Machine-learning estimates, not calculations

At the ML-estimated r2SCAN+rVV10 level, a film of Pm3̄m LuMg(110) on P4₂/mnm SnO₂(100) (remark: this method failed a lab check: work of separation) shows a work of separation of 5.27 J/m².
According to ML-estimated r2SCAN+rVV10, a film of P2₁3 FeSi(110) on P4̄m2 InGaSb₂(100) [zincblende (110)] has a work of separation of 2.13 J/m².
According to ML-estimated r2SCAN+rVV10, I-42d CaGeN2(101) on P-3m1 MgO2H2(0001) has a work of separation of 1.27 J/m².
At the ML-estimated r2SCAN+rVV10 level, a film of P6/mmm HfB₂(101̄1) on I4/mmm WSi₂(101) shows a work of separation of 4.61 J/m².